Approximate values: calculated results with some random noise added.

For the (0/2-) CTL above the VBM of the (Ca(Al)–Li(Al)) defect complex in wurtzite AlN (P6_3mc), approximate DFT-HSE06 yields 2.0 eV.
In approximate r²SCAN with HSE06 band edges, the n-type barrier height associated with AuSb2 on a 6H-SiC (0001) substrate (remark: this method failed its lab check) is about 0.49 eV.
For a MgAl2Se4/WS2 heterobilayer, approximate r²SCAN+rVV10 with HSE06 band edges gives the conduction band lineup (MgAl2Se4 measured from WS2) as 0.84 eV.
Estimated metastable (3+/2+) CTL above the VBM for the (C(O)–Sr(Hf)) defect complex in orthorhombic hafnium oxide (HfO2) (Pca2_1) (approximate DFT-HSE06): 3.1 eV.
Result for the junction between InxGa1−xN (x = 0.125) and InxAl1−xN (x = 0.375) grown on GaN(0001) (remark: this method failed a lab check: barrier for holes), approximate HSE06+SOC level, valence band lineup (In0.125Ga0.875N measured from In0.375Al0.625N): about -0.08 eV.
